| formula | symmetry | system | theory | remark | result |
|---|---|---|---|---|---|
| SrZn₁₅SeS₁₅ | Pmn2₁, #31 | - | ML-r²SCAN | without LO-TO splitting | highest-frequency Γ mode without LO–TO splitting 355 cm-1 |
| CoPtGa₂O₆ | Ibca, #73 | (101) slab | ML-r²SCAN+U | - | surface formation energy 1.43 J/m^2 |